Compound, Theory, Remark, Static dielectric constant
amorphous Hf76Al20Ni4 oxide, ML-r2SCAN, a learned potential made the glass, 17
amorphous Si0.87B0.13OxNy (N/(N+O) = 0.91), ML-r2SCAN, a learned potential made the glass, 8